crystal & space group & functional & electron effective mass [m_e] \\
\hline
LiO$_{5}$TeV & P2$_{1}$/c & ML-r2SCAN meta-GGA & 4.9 \\
mullite-type Al$_{4}$Bi$_{2}$O$_{9}$ & - & ML-HSE06 with spin-orbit coupling where it matters, over all directions & 0.61 \\
As$_{3}$Ga$_{2}$In & Cc & ML-r2SCAN, without spin-orbit coupling, over all directions & 0.051 \\
FKTe$_{2}$U & Pnnm & ML-r2SCAN+rVV10 & 6.3 \\
La5O4(TeO3)2F3 & C2/m & ML-r2SCAN meta-GGA & 1.58 \\
Cs$_{2}$KSb$_{3}$Se$_{6}$ & P3$_{2}$21 & ML-r2SCAN+rVV10 & 0.47 \\
C$_{26}$H$_{20}$Bi$_{2}$O$_{4}$S$_{4}$ & P$\bar{1}$ & ML-r2SCAN+rVV10 & 3.1 \\
C$_{23}$H$_{45}$Br$_{3}$O$_{3}$ & P1 & ML-r2SCAN+rVV10 & 5.0 \\